Surrogate-model predictions for known or invented materials (not first-principles results):

ML-r²SCAN+rVV10 predicts that a Mg2SiO4(100)/TeSe(110) [P4_2/mmc] junction (remark: this method failed a lab check) has a work of separation of 0.43 J/m². ML-r²SCAN with HSE06 band edges gives a Mo-on-Fe antisite defect in Mo3Fe2O12 (Pbcn) (remark: further charges may be stable) a transition level above valence band (0/-1) of 3.76 eV. ML-r²SCAN+rVV10 with HSE06 band edges predicts that Ga4GeO8(20-1) covered by cubic C(111) has a valence offset (film less substrate) of 1.61 eV. ML-r2SCAN meta-GGA gives TiYNaO4 (Pbcm) an electron effective mass of 1.02 electron masses. ML-r²SCAN+rVV10 with HSE06 band edges gives a N dopant on a S site in GeS2 (P4_2/nmc) (remark: further charges may be stable) a transition level above valence band (0/-1) of 1.14 eV. an ML model of the study of adsorption in HSE06+D4 (starting from r²SCAN+rVV10's structures) predicts that the (22-1) face of Sr3TeSe2 (Cc) has an adsorption energy of S by HSE06+D4 of -0.18 eV. ML-r2SCAN meta-GGA predicts that Li in the Rh matrix (T = 550 K) has a free energy of segregation to grain boundaries of -0.28 eV. ML-HSE06 hybrid DFT gives the (112) surface of Y2O3 (C2/m) (from the bulk band edges) an ionization energy of 6.95 eV. ML-r²SCAN+rVV10 predicts that Cu(111) on Ta-ended TaB2(0001) (aluminium diboride structure) (remark: this method failed a lab check) has a work of separation of 4.43 J/m². ML-r2SCAN meta-GGA gives Gd2S3 (P2_1/m) (remark: without LO-TO splitting) a highest zone-center phonon of 329 cm⁻¹. ML-r²SCAN+U gives PtScSrO6 (P312) (remark: without LO-TO splitting) a highest zone-center phonon of 667 cm⁻¹. ML-HSE06 + SOC gives the InxGa1−xAs (x = 0.9375)–In0.1875Ga0.8125As0.1875Sb0.8125 heterointerface, coherently strained to (110)-oriented ZnTe (remark: this method failed a lab check) a hole barrier from the first layer into the second of -0.57 eV. ML-r²SCAN+rVV10 gives (SnO2)0.75(GeO2)0.25 glass (remark: a learned potential made the glass) a Young's modulus of 110 GPa. ML-r²SCAN+rVV10 with HSE06 band edges predicts that LaYO3(110) covered by ZnSiN2(010) has a valence offset (film less substrate) of 0.81 eV. ML-r²SCAN+rVV10 with HSE06 band edges predicts that an IrGe4(10-10)/CaCd2P2(10-11) stack, fit 3 (remark: this method failed a lab check) has an electron barrier of 0.85 eV. ML-r²SCAN+U predicts that the (010) face of MgCuAg2Ba2F14 (P-1) (from the bulk band edges) has an ionization energy of 7.86 eV.